# ML estimates for known or invented materials

1. interface of K0.5Ag0.5SbO3 with CaZrO3 (substrate: SrTiO3(001)): an ML model of a dielectric-dependent hybrid + spin-orbit coupling (remark: this method failed a lab check) barrier height for holes going from the first layer to the second layer 0.73 eV
2. NaCl (110) with an Ag (001) overlayer: ML-r2SCAN+rVV10 with HSE06 band edges electron barrier height 2.62 eV
3. CsSrH3 (Pm-3m): ML-DFT-HSE06 predicted band gap 3.88 eV
4. C14H8Ag2N8 (P-1): ML-r2SCAN+rVV10 ΔE_f 0.17 eV/atom
5. amorphous Si0.81Zr0.1B0.09O1.623N0.221: ML-r2SCAN+rVV10 (remark: a learned potential made the glass) dens. 2.55 g/cm3
6. Ni27Cu5Ge31Y2 (Pm): ML-DFT-r2SCAN ΔE_f -0.26 eV/atom
7. TaMn2P12 (C2/c), (001) surface: ML-DFT-r2SCAN work function Φ 4.98 eV
8. amorphous (TiO2)0.475(TeO2)0.305(Ga2O3)0.13(PbO)0.09: ML-r2SCAN+rVV10 (remark: a learned potential made the glass) Young's modulus E 72 GPa
9. AlMn3ScYSi2 (P-6m2): ML-DFT-r2SCAN ΔE_f -0.51 eV/atom
10. YOF (0001) with a Tl (0001) overlayer: ML-r2SCAN+rVV10 with HSE06 band edges electron barrier height 2.44 eV
11. Ca0.5Pb0.5TiO3/LaAlO3 on Ba0.5Sr0.5TiO3(001): an ML model of a dielectric-dependent hybrid + spin-orbit coupling (remark: this method failed a lab check) barrier height for electrons going from the first layer to the second layer 1.72 eV
12. Na2AgMnCl6 (P1): ML-DFT-HSE06 predicted band gap 0.49 eV
13. AlCaTeO6 (P-31c): ML-DFT-PBEsol shear elastic modulus 44.0 GPa
14. Al (110) [Fm-3m] on Ti2GaC (0001) [P63/mmc]: ML-r2SCAN+rVV10 (remark: this method failed a lab check) interfacial work of separation 3.72 J m-2
15. Ag2Mn(CO3)2 (Pm): ML-r2SCAN+U predicted band gap 1.69 eV
16. amorphous Fe43Co24B33: ML-DFT-r2SCAN (remark: a learned potential made the glass; the modulus is about 15% above a fully relaxed glass's) Young's modulus E 210 GPa
17. BaS (100) [Fm-3m] on InGaAs2 (001) [P-4m2] [zincblende (100)]: ML-r2SCAN+rVV10 with HSE06 band edges barrier height for holes going from the film to the substrate -1.88 eV
18. schafarzikite-type MgSb2O4, Cl_O defect: ML-r2SCAN with HSE06 band edges (remark: further charges may be stable) (+/0) donor level above the valence band 2.94 eV
19. Sn2CuPr (Cmcm): ML-DFT-r2SCAN (remark: without LO-TO splitting) highest optical phonon frequency at Γ 210 cm-1
20. (10-12) TaTiYO6 surface (P-31c), from the bulk band edges: ML-DFT-r2SCAN valence band maximum below the vacuum level 7.59 eV
21. Hf5Ti3Tl5Ge2Bi5O30 (R3m): ML-DFT-r2SCAN B_0 118 GPa
22. (10-2) FeCe2S5 surface (P21/c): ML-RPBE H adsorption energy (RPBE) -0.10 eV
23. C12H16I3KMnS15 (P1): ML-r2SCAN+U+rVV10 effective hole mass 7.5 mₑ
24. antimonene monolayer/NbN (100): ML-r2SCAN+rVV10 work of adhesion W_adh for rigid separation 1.39 J m-2